ML-r2SCAN+rVV10 predicts that the cubic carbon(110)/YCuS₂(100) interface (remark: this method failed a lab check) has a work of separation per unit area of 1.21 J m⁻². ML-r2SCAN+rVV10 gives the Nb₅N₆(0001)/barium cerate (010) interface (remark: this method failed a lab check) a work of separation per unit area of 2.16 J m⁻². ML-r2SCAN+rVV10 gives P-3m1 SrZn2As2(0001) on P63/m Ca5P3O12F(10-11) (remark: this method failed a lab check) a work of separation per unit area of 0.64 J m⁻². ML-r2SCAN+rVV10 gives the iridium trifluoride (101̄4)/ScAl₃N₄(010) [wurtzite (11-20)] interface (remark: this method failed a lab check) a work of separation per unit area of 3.06 J m⁻². ML-r2SCAN+rVV10 gives the HfW₂(110)/tantalum(V) nitride (001) interface (remark: this method failed a lab check) a work of separation per unit area of 4.25 J m⁻². ML-r2SCAN+rVV10 gives the YNiSb(110)/bismuth scandate (010) interface (remark: this method failed a lab check) a work of separation per unit area of 1.83 J m⁻². ML-r2SCAN+rVV10 predicts that the cubic cadmium sulfide (110)/silicon(110) interface (remark: this method failed a lab check) has a work of separation per unit area of 1.76 J m⁻². ML-r2SCAN+rVV10 predicts that Fm-3m RbF(100) on Pnnm InS(100) (remark: this method failed a lab check) has a work of separation per unit area of 0.12 J m⁻². ML-r2SCAN+rVV10 predicts that the aluminum(100)/iridium monosilicide (101) interface, fit 2 (remark: this method failed a lab check) has a work of separation per unit area of 3.07 J m⁻². ML-r2SCAN+rVV10 gives Cmm2 V2MoO8(010) on R-3c Ga2O3(10-11) (remark: this method failed a lab check) a work of separation per unit area of 1.37 J m⁻². ML-r2SCAN+rVV10 predicts that the PdCoO₂(0001)/magnesium antimonate (101) interface (remark: this method failed a lab check) has a work of separation per unit area of 2.69 J m⁻². ML-r2SCAN+rVV10 predicts that P-3m1 CaO2H2(0001) on Im-3m W(111) (remark: this method failed a lab check) has a work of separation per unit area of 1.34 J m⁻². ML-r2SCAN+rVV10 gives Fd-3m HfMo2(100) on P21/c TaON(11-1) (remark: this method failed a lab check) a work of separation per unit area of 3.37 J m⁻². ML-r2SCAN+rVV10 gives the V₃Sn(111)/cubic carbon(111) interface (remark: this method failed a lab check) a work of separation per unit area of 6.35 J m⁻². ML-r2SCAN+rVV10 gives P63/mmc CaIn2P2(0001) on R-3c InBO3(10-14) (remark: this method failed a lab check) a work of separation per unit area of 1.30 J m⁻². ML-r2SCAN+rVV10 gives P21/c SrNb2O6(010) on Pnma YAlO3(001) (remark: this method failed a lab check) a work of separation per unit area of 2.12 J m⁻². ML-r2SCAN+rVV10 gives the HoHg(100)/hafnium dodecaboride (100) interface (remark: this method failed a lab check) a work of separation per unit area of 4.42 J m⁻². ML-r2SCAN+rVV10 gives the MgCu₂(111)/rhombohedral alumina(011̄2) interface (remark: this method failed a lab check) a work of separation per unit area of 1.49 J m⁻². ML-r2SCAN+rVV10 predicts that the ditungsten boride (101)/titanium trialuminide (001) interface, fit 2 (remark: this method failed a lab check) has a work of separation per unit area of 4.63 J m⁻². ML-r2SCAN+rVV10 predicts that the magnesium fluoride (101)/PtSn₂(111) interface (remark: this method failed a lab check) has a work of separation per unit area of 0.35 J m⁻². ML-r2SCAN+rVV10 predicts that the gold(111)/calcium fluoride (110) interface, fit 4 (remark: this method failed a lab check) has a work of separation per unit area of 0.47 J m⁻². ML-r2SCAN+rVV10 gives the ScNi₂(100)/zirconium silicate (110) interface (remark: this method failed a lab check) a work of separation per unit area of 1.74 J m⁻². ML-r2SCAN+rVV10 gives P63/mmc NiSb(10-10) on P4/mmm K2PdCl4(111) (remark: this method failed a lab check) a work of separation per unit area of 0.29 J m⁻². ML-r2SCAN+rVV10 gives the Cu₃Au(100)/silicon carbide (110) (F4̄3m) interface (remark: this method failed a lab check) a work of separation per unit area of 2.98 J m⁻². ML-r2SCAN+rVV10 gives the indium phosphide (100)/gold(111) interface (remark: this method failed a lab check) a work of separation per unit area of 1.82 J m⁻². ML-r2SCAN+rVV10 predicts that the copper germanium telluride (101)/scandium vanadate (100) interface (remark: this method failed a lab check) has a work of separation per unit area of 0.46 J m⁻². ML-r2SCAN+rVV10 predicts that the ScAl₃N₄(010) [wurtzite (11-20)]/Ag₂ZnSiS₄(010) interface (remark: this method failed a lab check) has a work of separation per unit area of 1.01 J m⁻². ML-r2SCAN+rVV10 predicts that Pm-3m KMgF3(100) on I4/mcm SrSe2(112), fit 3 (remark: this method failed a lab check) has a work of separation per unit area of 0.66 J m⁻². ML-r2SCAN+rVV10 gives the niobium pentoxide (100)/zinc tin arsenide (110) interface (remark: this method failed a lab check) a work of separation per unit area of 0.49 J m⁻². ML-r2SCAN+rVV10 predicts that the Bi₂MoO₆(110)/lanthanum hafnate (110) interface (remark: this method failed a lab check) has a work of separation per unit area of 1.06 J m⁻². ML-r2SCAN+rVV10 predicts that P63/mmc GaSe(0001) on P4/nmm PbBrF(001) (remark: this method failed a lab check) has a work of separation per unit area of 0.22 J m⁻². ML-r2SCAN+rVV10 gives the lanthanum oxybromide (001)/calcium metaborate (001) interface (remark: this method failed a lab check) a work of separation per unit area of 0.28 J m⁻².